Estimates, from a fitted model

For each compound: ML-estimated melting point [K]; ML-estimated Vickers hardness [GPa]; ML-estimated heat of formation [eV/atom]; ML-estimated maximum zone-centre phonon frequency [cm⁻¹]; ML-estimated polycrystalline shear modulus [GPa]
SrClBr: 1027, 0.462, -2.71, 195, 15.4
TiTl2: 1080, 1.30, -0.02, 185, 28.9
H9AlC3: 304, 1.53, -0.14, 3306, 6.0
Rb2Ca2Mo3O12: 1214, 2.85, -2.46, 954, 16.1
GeO: 1023, 3.52, -1.41, 571, 32.5
Ce2SnSe2Cl4: 1178, 1.40, -2.08, 247, 21.3
MnAg: 1327, 1.43, 0.02, 197, 35.9
Y3In2: 1584, 2.35, -0.55, 176, 27.2
K2Ca2TiO4: 1739, 4.60, -2.63, 656, 38.4
CeBiAu: 1406, 2.39, -0.78, 150, 31.8
Mg3Fe2: 1077, 3.55, 0.03, 334, 36.6
TlO: 970, 1.72, -0.78, 445, 18.6
Br5CsMg2 (P4132): 785, 0.70, -1.87, 312, 7.6
InP2SeS7: 777, 1.34, -0.40, 597, 10.2
Tb26Sn9Ru8: 1470, 4.07, -0.65, 195, 34.6
BaSrF4: 1537, 1.36, -4.20, 308, 28.4
Bi2Rh3TeSe (C2/m): 1182, 3.02, -0.34, 240, 35.1
Tl2MgS4: 865, 1.27, -0.61, 397, 15.5
Dy5P3 (Pnma): 2180, 4.51, -1.40, 289, 43.1
YbCl: 1278, 1.39, -2.06, 163, 20.5
Mn2Pd: 1561, 3.47, -0.28, 246, 57
Cs3TlCl6: 734, 0.59, -1.75, 275, 5.2
Cs2PrCl5: 1026, 0.57, -2.56, 235, 8.4
CeN3: 1324, 5.8, -0.68, 1581, 39.0
Zr0.75Sn0.25H2.87: 976, 4.45, -0.31, 1632, 39.8
Na3LiSnSe4: 941, 1.34, -1.06, 339, 10.1
In13O3: 566, 1.31, -0.45, 289, 18.0
BaTi13: 1592, 3.17, 0.01, 278, 36.6
CsCd2Br3: 694, 0.65, -1.23, 191, 7.0
Al2Pb: 635, 1.83, 0.10, 270, 20.0
TeO: 919, 2.74, -0.81, 530, 24.0
Hg2STe: 969, 0.411, -0.18, 265, 14.8